Machine-learning estimates, not calculations

Q: What does surrogate r2SCAN+rVV10 give for Pa-3 CuS2(100) on P4/nmm LaOCl(001) (remark: this method failed a lab check: work of separation)?
A: The ideal work of separation is 0.5 J m⁻².

Q: What does surrogate r2SCAN+rVV10 give for a Ru(0001) coating on HfSi(210) (remark: this method has passed no lab check, and failed one on pairs that react)?
A: The ideal work of separation is 4.2 J m⁻².

Q: What does surrogate r2SCAN+rVV10 give for Ba4As2O(001) with a cubic Pr2O3(100) overlayer?
A: The ideal work of separation is 1.2 J m⁻².

Q: What does surrogate r2SCAN+rVV10 give for ZnGeP2(101) with a Ti2GaC(0001) overlayer (remark: this method failed a lab check: work of separation)?
A: The ideal work of separation is 3.3 J m⁻².

Q: What does surrogate r2SCAN+rVV10 give for ZrS3(001) with a PdSb2(110) overlayer (remark: this method failed a lab check: work of separation)?
A: The ideal work of separation is 0.5 J m⁻².

Task: estimate the surrogate r2SCAN+rVV10 result for Fdd2 PdF4(100) on P42/m La2Pd2O5(110).
Answer: ideal work of separation 2.8 J m⁻²

Task: estimate the surrogate r2SCAN+rVV10 result for Cr(110) on SrVO3(110) (cubic perovskite structure) (remark: this method has passed no lab check, and failed one on pairs that react).
Answer: ideal work of separation 2.4 J m⁻²

Q: What does surrogate r2SCAN+rVV10 give for P63/mmc Be(10-11) on P6/mmm YSi2(11-20)?
A: The ideal work of separation is 2 J m⁻².

Q: What does surrogate r2SCAN+rVV10 give for MgAg(111) with a V(110) overlayer?
A: The ideal work of separation is 2.8 J m⁻².

Task: estimate the surrogate r2SCAN+rVV10 result for CaPtF6(11-20) with a PdCoO2(0001) overlayer (remark: this method failed a lab check: work of separation).
Answer: ideal work of separation 1.5 J m⁻²

Task: estimate the surrogate r2SCAN+rVV10 result for Rb2O(110) with a RhSi(110) overlayer (remark: this method failed a lab check: work of separation).
Answer: ideal work of separation 2 J m⁻²

Task: estimate the surrogate r2SCAN+rVV10 result for a Sn(100) coating on Sn-terminated Zr2SnC(0001) (remark: this method has passed no lab check, and failed one on pairs that react).
Answer: ideal work of separation 1.5 J m⁻²